Task: estimate the ML-DFT-r2SCAN result for Hg3AgPd in #12.
Answer: lightness (L*) 83.3